Surrogate-model predictions

- I4/m Hf5Te4(110)/Fm-3m platinum(110): estimated r2SCAN+rVV10 ideal work of separation (W_sep) 3.2 J m-2
- P63/mmc lithium peroxide (10-12)/Pnma dicalcium stannide (100): estimated r2SCAN+rVV10 ideal work of separation (W_sep) 2.7 J m-2